Machine-learning estimates, not calculations

Task: estimate the ML-predicted DFT-HSE06 result for the (Sn_Hf–Mn_Hf) defect complex in monoclinic HfO2 (No. 14).
Answer: complex binding energy for neutral pair from neutral constituents (energy cost of separating the pair) 0.05 eV